Predictions of a model fitted to DFT for known or invented materials (not calculations)

* melt-quenched amorphous H$_{45}$N$_{12}$Si$_{43}$ (density 1.859 g/cm³): ML-r²SCAN+rVV10 (remark: a learned potential made the glass) Young's modulus 52 GPa
* Ba2MgSbN in P2/m: ML-r²SCAN and r²SCAN+rVV10 electronic permittivity 9
* melt-quenched amorphous Si$_{0.39}$Al$_{0.27}$Y$_{0.22}$Sc$_{0.12}$O$_{0.4}$N$_{0.86}$: ML-r²SCAN with HSE06's shift (remark: a learned potential made the glass; this method failed a lab check) estimated Tauc gap 4.0 eV
* Sr$_2$Cr$_2$OSe$_2$F$_2$ in I4/mmm: ML-HSE electronic permittivity 4.8